Q: What does ML-r2SCAN give for a Nb$_3$Te contact on GaAs (110)?
A: The interfacial energy σ is 0.58 J/m².

Task: estimate the ML-PBEsol result for the neutral N vacancy in V$_3$SnN (P$\bar{4}$2$_1$m) (μ_N at the N-rich limit).
Answer: formation energy E$_f$ 3.17 eV

Task: estimate the ML-r2SCAN result for the neutral C vacancy in Sc$_6$Mg$_2$C (Fm$\bar{3}$m) (μ_C at the C-rich limit).
Answer: formation energy E$_f$ 2.30 eV

Task: estimate the ML-r2SCAN result for PdS$_2$ (palladium disulfide) (Fd$\bar{3}$m) (temperature: 300).
Answer: r2SCAN-BTE orientationally averaged lattice thermal conductivity at 300 K in the isotopically pure limit 25.0 W m-1 K-1

Task: estimate the ML-HSE06 with spin–orbit coupling result for In$_{0.75}$Ga$_{0.25}$P/In$_{0.125}$Al$_{0.5625}$Ga$_{0.3125}$Sb, (001) orientation, at the in-plane lattice constant of GaP (remark: this method failed a lab check).
Answer: VBO (first layer relative to the second layer) -1.35 eV

Q: What does ML-r2SCAN+rVV10 give for Sr2PaAs3 (C2/m)?
A: The effective mass (holes) is 1.64 mₑ.

Task: estimate the ML-HSE06 result for In$_6$Cu$_2$Ag$_3$As$_2$Se$_9$ (C222$_1$).
Answer: estimated band-gap energy 0.00 eV

Q: What does ML-DD-RSH-CAM give for Be on B's site in YBO2Se (Cmc21) (remark: further charges may be stable)?
A: The charge-state transition level (0/-) referenced to the VBM is 0.58 eV.

Q: What does ML-DD-RSH-CAM give for H at an interstitial site in TbHfTaN$_4$ (Pnma) (remark: further charges may be stable; 4f levels left out)?
A: The charge-state transition level (+/0) referenced to the VBM is 1.87 eV.

Q: What does ML-HSE06 give for Ba$_4$GaTaO$_8$ (Cmmm)?
A: The optical dielectric constant is 3.97.

Task: estimate the ML-r2SCAN+rVV10 result for cubic LiCl (100) deposited on cubic NaCl (100) (remark: this method failed a lab check).
Answer: work of interfacial separation 0.28 J/m²

Task: estimate the ML-r2SCAN result for crystalline TaAlC2 on amorphous Al2O3 (remark: a learned potential made the glass).
Answer: unrelaxed work of separation 1.67 J/m²

Q: What does ML-r2SCAN give for Cs$_2$ScInW$_4$O$_{16}$ (P$\bar{3}$m1) (remark: without LO-TO splitting)?
A: The highest Γ-point phonon frequency is 1005 cm^-1.

Q: What does ML-r2SCAN give for Ac$_2$Ge$_2$Te (R$\bar{3}$m)?
A: The plasma frequency is 2.96 eV.

Task: estimate the ML-r2SCAN+rVV10 result for the (011) face of SrAgLaTe$_3$ (Cmcm).
Answer: valence band maximum below the vacuum level 5.16 eV

Q: What does ML-r2SCAN give for the (201) face of KVO$_3$ (potassium metavanadate) (Pbcm) (from the bulk band edges)?
A: The valence band maximum below the vacuum level is 7.70 eV.

Task: estimate the ML-r2SCAN+rVV10 result for Cs$_2$SiGeS$_4$ (P2$_1$/c).
Answer: estimated band-gap energy 2.99 eV

Task: estimate the ML-r2SCAN+U result for Ba$_3$Al$_2$NbO$_9$ (P$\bar{3}$m1) (remark: without LO-TO splitting).
Answer: highest Γ-point phonon frequency 746 cm^-1

Task: estimate the ML-r2SCAN result for K3BO3 (P63/m) (at 300 K).
Answer: κ$_L$ (isotopically pure) 1.48 W m-1 K-1

Q: What does ML-r2SCAN with HSE06 band edges give for a W substitutional on Sn in Nb$_2$NiRuSn$_2$ (I$\bar{4}$2d) (at the defect's most favorable μ limit) (remark: further charges may be stable)?
A: The ΔH$_f$ (E$_F$ = E$_{VBM}$ + E$_g$/2) is 2.60 eV.

Task: estimate the ML-HSE06 result for Sr8ZrTi7O24 (I4mm).
Answer: estimated band-gap energy 3.45 eV

Q: What does ML-r2SCAN+rVV10 with HSE06 band edges give for Fm-3m NaI(110) on P63/m Si3N4(11-20)?
A: The VBO (film relative to the substrate) is 0.68 eV.

Q: What does ML-r2SCAN give for Co$_3$IrP$_4$ (Pm)?
A: The plasma frequency is 3.19 eV.

Q: What does ML-r2SCAN+rVV10 with HSE06 band edges give for the AuIn$_2$ (111)/1L BiOI junction (remark: this method failed a lab check)?
A: The electron Schottky barrier is -0.44 eV.

Task: estimate the ML-HSE06 result for Y36WMo5O72 (P-1).
Answer: estimated band-gap energy 3.57 eV

Task: estimate the ML-r2SCAN+U result for Sr$_2$LaTbMo$_2$O$_9$ (P$\bar{1}$).
Answer: conduction-band effective mass 2.09 mₑ

Q: What does ML-r2SCAN give for an YPt$_3$ contact on AlGaN$_2$ (000$\bar{1}$)?
A: The interfacial energy σ is 1.42 J/m².

Task: estimate the ML-r2SCAN result for Nb$_{16}$Ni$_2$Te$_{16}$PF (Pba2).
Answer: bulk elastic modulus 41.9 GPa

Q: What does ML-r2SCAN+rVV10 with HSE06 band edges give for a Sr substitutional on Ag in AgCd$_2$InSe$_4$ (I$\bar{4}$2m) (at the defect's most favorable μ limit) (remark: further charges may be stable)?
A: The ΔH$_f$ (E$_F$ = E$_{VBM}$ + E$_g$/2) is 1.05 eV.

Task: estimate the ML-r2SCAN result for the (150) face of La$_4$AgGeO (Cmcm).
Answer: vacuum work function 2.60 eV

Task: estimate the ML-r2SCAN result for BaCa$_2$Mg$_2$Ge$_2$ (R$\bar{3}$m).
Answer: enthalpy of formation -0.47 eV per atom

Q: What does ML-r2SCAN+rVV10 give for the (0001) face of Th$_5$Zr$_2$N$_6$F$_2$ (R$\bar{3}$m)?
A: The specific surface energy is 0.38 J/m².